# A fitted model's guesses for real and hypothetical materials (not simulated directly)

At the ML-r2SCANh level, monoclinic RbC4O3N2H4Cl in P21/c, No. 14 (remark: without LO-TO splitting) shows a top optical phonon of 3385 cm-1.
According to ML-HSE06, Be4GeN4 in P-1 has a predicted band gap of 4.60 eV.
At the ML-r2SCAN with HSE06 band edges level, PdSn4 in contact with AlGaN2(000-1) (remark: this method failed a lab check) shows an electron barrier of 2.24 eV.
According to ML-r²SCAN, amorphous SiO2/HfO2 with a mixed-oxide dipole layer (75% Sr, 25% W) (remark: a learned potential made the glass; this method failed a lab check; the HfO2 is largely crystalline) has a threshold shift of -0.915 V.
According to ML-r²SCAN, the monoclinic Tl3Ca2PaS6 (11-2) surface in C2/m, No. 12 has a surface energy of 0.35 J/m2.
At the ML-r²SCAN level, the orthorhombic LaMgMn3 (041) surface in Cmcm, No. 63 shows a work function of 3.22 eV.
At the ML-HSE06 level, the tetragonal Sr3GeO (112) surface in I4/mcm, No. 140 (from the bulk band edges) shows an ionization energy of 1.79 eV.
At the ML-r²SCAN level, tetragonal Y2MnPt4Ga3 in P-4m2, No. 115 shows a bulk modulus of 136 GPa.